Estimated by a model fitted to DFT

When P on O's site next to Ti on Hf's site in HfO2 (Pca21) is calculated with ML-predicted HSE06 (remark: shallow levels aren't counted), the transition level above valence band (+5/+3) is 1.99 eV.